| Compound | Symmetry | System | Theory | Migration barrier E_m [eV] |
|---|---|---|---|---|
| orthorhombic Y4SiGeAu2 | Pmm2 | interstitial Si (Si_i) diffusion, path: the easiest | ML-r2SCAN on a learned potential's paths | 0.94 |
| hexagonal Si2InN | P6_3/mmc | interstitial N (N_i) diffusion, path: the easiest | ML-r2SCAN on a learned potential's paths | 1.24 |
| orthorhombic Ba5NbN5 | Pbcm | V_Ba migration, ion charge: 2, path: the easiest | ML-r2SCAN on a learned potential's paths | 0.86 |
| tetragonal ZrPd3 | I4/mmm | interstitial Pd (Pd_i) diffusion, path: the easiest | ML-r2SCAN on a learned potential's paths | 0.41 |
| cubic Ba3BiO | Pm-3m | interstitial O (O_i) diffusion, path: the easiest | ML-r2SCAN+rVV10 on a learned potential's paths | 0.62 |
| tetragonal MnCo | P4/mmm | V_Mn migration, path: the easiest | ML-r2SCAN on a learned potential's paths | 1.11 |
| La2O3 | Ia-3 | O migration by the vacancy mechanism, charge: -2, path: the easiest | ML-HSE06 on a learned potential's paths | 0.73 |
| Ni3Ag | Pm-3m | Ni migration by the interstitial mechanism, path: the easiest | ML-r2SCAN on a learned potential's paths | 0.26 |
| cubic MnTi7 | Fm-3m | interstitial Ti (Ti_i) diffusion, path: the easiest | ML-r2SCAN on a learned potential's paths | 0.31 |
| HfS2 | P-3m1 | S migration by the vacancy mechanism, charge: -2, path: the easiest | ML-r2SCAN+rVV10 on a learned potential's paths | 1.74 |
| monoclinic CsThSe2F | P2_1/m | V_F migration, ion charge: -1, path: the easiest | ML-r2SCAN+rVV10 on a learned potential's paths | 0.90 |
| rhombohedral VSiF6 | R-3 | interstitial F (F_i) diffusion, ion charge: -1, path: the easiest | ML-r2SCAN+U on a learned potential's paths | 0.26 |
| tetragonal SrRhZn3 | P4/nmm | interstitial Zn (Zn_i) diffusion, path: the easiest | ML-r2SCAN on a learned potential's paths | 0.43 |
| In3Pd | P42/mnm | In migration by the vacancy mechanism, path: the easiest | ML-r2SCAN on a learned potential's paths | 0.37 |
| triclinic C15H15NO2 | P-1 | V_H migration, ion charge: 2, path: the easiest | ML-HSE06 on a learned potential's paths | 0.73 |
| rhombohedral SrC3 | R-3m | interstitial C (C_i) diffusion, path: the easiest | ML-r2SCAN on a learned potential's paths | 0.79 |
| HfSn | Pnma | Sn migration by the vacancy mechanism, path: the easiest | ML-r2SCAN on a learned potential's paths | 0.61 |
| Sr2Ir2Al | C2/c | Sr migration by the interstitial mechanism, path: the easiest | ML-r2SCAN on a learned potential's paths | 0.41 |
| monoclinic Cs2Ru(NO)F5·2H2O | P2_1/c | V_Cs migration, ion charge: 1, path: the easiest | ML-HSE06 on a learned potential's paths | 0.53 |
| rhombohedral CaAl2O(BO3)2 | R-3c | V_Ca migration, ion charge: 2, path: the easiest | ML-HSE06 on a learned potential's paths | 3.35 |
| trigonal Fe15Ge2Pd4 | P3m1 | interstitial Fe (Fe_i) diffusion, path: the easiest | ML-r2SCAN on a learned potential's paths | 0.38 |
| BaTe | Fm-3m | Te migration by the vacancy mechanism, charge: -2, path: the easiest | ML-HSE06 on a learned potential's paths | 1.74 |
| tetragonal CuPd3 | P4/mmm | V_Pd migration, path: the easiest | ML-r2SCAN on a learned potential's paths | 0.96 |
| rhombohedral Nb3AsP6O24 | R3 | V_P migration, ion charge: 2, path: the easiest | ML-r2SCAN on a learned potential's paths | 2.19 |
| monoclinic LiCuP2S6 | C2/m | interstitial S (S_i) diffusion, path: the easiest | ML-HSE06 on a learned potential's paths | 0.62 |
| monoclinic SrSnO3 | Cc | V_O migration, ion charge: -2, path: the easiest | ML-HSE06 on a learned potential's paths | 0.57 |
| MgSnO3 | Pm-3m | O migration by the vacancy mechanism, charge: -2, path: the easiest | ML-r2SCAN on a learned potential's paths | 0.57 |
| Mn9Se8 | P-4m2 | Se migration by the vacancy mechanism, charge: -2, path: the easiest | ML-r2SCAN+rVV10 on a learned potential's paths | 1.23 |
| Hf2Zr3Sn3O16 | Pm | O migration by the vacancy mechanism, charge: -2, path: the easiest | ML-r2SCAN on a learned potential's paths | 0.92 |
| cubic Cr3AsN | Pm-3m | V_N migration, path: the easiest | ML-r2SCAN on a learned potential's paths | 2.24 |
| rhombohedral Sc6TeO12 | R-3 | V_Sc migration, ion charge: 3, path: the easiest | ML-HSE06 on a learned potential's paths | 2.40 |
| orthorhombic TaAsTe | Immm | V_Te migration, path: the easiest | ML-r2SCAN on a learned potential's paths | 1.46 |